Estimated by a model fitted to DFT

m-zirconium(IV) oxide, Cu–O complex (Cu(Zr)–O(i)) | estimated HSE06 (remark: shallow levels aren't counted) | charge-state transition level (1-/2-) referenced to the VBM 2.24 eV
zincblende indium monophosphide (F-43m, cubic), Mn–Zn complex (Mn(In)–Zn(In)) | surrogate HSE06 (remark: shallow levels aren't counted) | charge-state transition level (1+/0) referenced to the VBM 0.01 eV